Estimates, from a fitted model

For each compound: ML-estimated bandgap [eV]; ML-estimated Debye temperature [kelvins]; ML-estimated bulk modulus [GPa]; ML-estimated volume per atom V₀ [Å³]; ML-estimated thermal conductivity [W/(m K)]
RbTa3Se2O12 is 3.93 310 63 15.17 2.03
SnNa4S2O10 is 5.01 400 45.2 12.65 1.63
monoclinic SnCuY2S6 (#4) is 1.42 290 62 21.5 1.15
trigonal CdGeSe3 (#159) is 1.98 190 35.9 25.7 0.99
Gd1.71Y0.29O3 is 5.57 390 138 15.55 4.26
VIn2AsO8 is 3.45 400 99 13.00 4.58
tetragonal Mg0.94Ni0.06F2 (#136) is 8.79 640 104 10.79 11.8
BaNi2F6 is 5.24 360 68 13.13 2.78
Eu0.8Ba0.2Cd2As2 is 0.77 220 50 25.7 1.90
orthorhombic Ba3Al0.98Ga0.02Se4Cl (#62) is 3.41 200 37.2 30.2 0.75
Zn0.993Eu0.007Te is 2.28 220 49.1 28.3 10.2
RbMg(BO2)3 is 6.87 440 47.4 12.07 2.88
monoclinic SbH12C5Se2Br3 (#15) is 2.71 170 10.4 14.50 1.48
Cl3CsK0.09Tl0.81 is 2.54 130 15.3 32.8 0.498
CuK2O2 is 1.67 300 43.9 18.23 2.49
Sr2Na0.9K0.1ReO6 is 2.46 360 92 13.43 1.97
Zr0.81Se1.6S0.4 is 1.11 230 45.7 23.9 2.69
V2MnSr4Te6O23 is 2.37 310 60 14.88 1.27
CsDy1.9Pr0.1Cu3S5 is 2.04 270 58 21.5 0.76
Li0.5Ag0.5AlMo2O8 is 2.90 380 64 13.91 1.75
Pb0.4Sn0.6S is 1.01 210 39.7 25.0 0.54
Tb3K4O14 is 4.07 280 42.3 15.16 1.81
EuCdGe0.2Sn0.8S4 is 2.29 230 42.5 24.9 1.15
Fe2CdS3 is 0.99 250 56 20.2 2.86